| Formula | Space group | System | Functional | Remark | Result |
|---|---|---|---|---|---|
| Ti3Al3C | Fd-3m | - | ML-DFT (PBEsol) | - | phonon-limited resistivity at 300 K 128 μΩ cm |
| Hg2Zn3Te5 | C2 | - | ML-HSE06 with spin-orbit coupling where it matters, averaged at 300 K, over all directions | - | mean hole mass in HSE06 0.43 mₑ |
| GeTe2PRh2 | P-1 | - | ML-HSE06 hybrid DFT | - | estimated band gap 0.22 eV |
| KGeF3 | P-1 | - | ML-r2SCAN meta-GGA | - | bulk modulus 16.3 GPa |
| PbTiO3/CaZrO3 on Ba0.5Pb0.5Hf0.25Sn0.75O3(001) | - | - | an ML model of a dielectric-dependent hybrid with spin–orbit coupling | this method failed a lab check | electron barrier from the first layer into the second 2.26 eV |
| Ba7Al3In3Bi4Sb3 | Pmmn | - | ML-r²SCAN+rVV10 | - | shear modulus 20.3 GPa |
| Ca3ZnO | Pm-3m | (211) surface | ML-r2SCAN meta-GGA | - | surface energy 0.75 J/m2 |
| CsRbCuBiBr6 | P-1 | - | ML-HSE06 hybrid DFT | - | estimated band gap 2.37 eV |
| BiTa7O19 | P-6c2 | W_Ta center | ML-HSE06 hybrid DFT | further charges may be stable | transition level above valence band (0/-1) 3.74 eV |
| Ni2Si(100) on top of AlInN2(010) [wurtzite (10-10)] | - | - | ML-r²SCAN+rVV10 with HSE06 band edges | this method failed a lab check | electron barrier 0.70 eV |
| YGd12O20 | I23 | neutral V_O center, O-rich | ML-r2SCAN meta-GGA | - | defect formation energy 0.55 eV |
| NaTa0.5Sb0.5O3/Ca0.5Pb0.5Sn0.5Ti0.5O3, pseudomorphic on BiInO3(001) | - | - | an ML model of a dielectric-dependent hybrid with spin–orbit coupling | this method failed a lab check | hole barrier from the first layer into the second -1.14 eV |
| Ca5Zn7Si2As6P10 | I4/mmm | Ca_i migration, ion charge: 2, path: the easiest | ML-r²SCAN+rVV10 on a learned potential's paths | - | migration barrier 0.82 eV |
| Tm4Te3Se3 | R-3m | - | ML-HSE06 with spin–orbit coupling | - | hole mass 0.41 m_e |
| KVFe2P3O13 | C2/c | - | ML-r²SCAN+U | - | energy of formation -2.36 eV/atom |
| BL WAg2S4 | - | - | ML-r²SCAN+rVV10 | this method failed a lab check | work of separation 0.235 J/m² |